Estimated by a model fitted to DFT

cubic Tl₂PtCl₆(110) covered by cubic CdO(100) was studied in ML-estimated r2SCAN+rVV10, where its work per unit area to separate the interface into two free surfaces equals 0.35 J/m².
Within ML-estimated r2SCAN+rVV10, hexagonal FeSn(0001) covered by cubic Co₂FeAl(111) is found to have a work per unit area to separate the interface into two free surfaces of 4.22 J/m².
cubic NdMg₂(110) covered by hexagonal Ni₃N(10-11) was studied in ML-estimated r2SCAN+rVV10, where its work per unit area to separate the interface into two free surfaces equals 3.56 J/m².
Within ML-estimated r2SCAN+rVV10, orthorhombic Rb₂S₃(010) covered by cubic Nb₃Sn(100) (remark: this method failed a lab check: work of separation) is found to have a work per unit area to separate the interface into two free surfaces of 2.86 J/m².
cubic HgF₂(110) covered by orthorhombic YScO₃(100) was studied in ML-estimated r2SCAN+rVV10, where its work per unit area to separate the interface into two free surfaces equals 2.2 J/m².
cubic Xe(111) covered by hexagonal Sm(0001) was studied in ML-estimated r2SCAN+rVV10 (remark: this method failed a lab check: work of separation), where its work per unit area to separate the interface into two free surfaces equals 0.41 J/m².
P4/mbm YB4(100) on P63/mmc Ho(10-10) was studied in ML-estimated r2SCAN+rVV10, where its work per unit area to separate the interface into two free surfaces equals 2.98 J/m².
Within ML-estimated r2SCAN+rVV10, tetragonal AgInTe₂(110) covered by W(100) [Im-3m] (remark: this method failed a lab check: work of separation) is found to have a work per unit area to separate the interface into two free surfaces of 2.59 J/m².
cubic LiBr(100) covered by rhombohedral Ba₃Nb₂O₈(01-12) was studied in ML-estimated r2SCAN+rVV10, where its work per unit area to separate the interface into two free surfaces equals 0.59 J/m².
TiO₂(100) [P4₂/mnm] covered by trigonal Ti₂O(10-10) was studied in ML-estimated r2SCAN+rVV10 (remark: this method failed a lab check: work of separation), where its work per unit area to separate the interface into two free surfaces equals 4.51 J/m².
Within ML-estimated r2SCAN+rVV10, P4/mcc NbTe4(110) on Pnma K2SO4(001) (remark: this method failed a lab check: work of separation) is found to have a work per unit area to separate the interface into two free surfaces of 0.19 J/m².
Within ML-estimated r2SCAN+rVV10, rhombohedral AgScO₂(0001) covered by rhombohedral SnSb₂Te₄(0001) is found to have a work per unit area to separate the interface into two free surfaces of 1.04 J/m².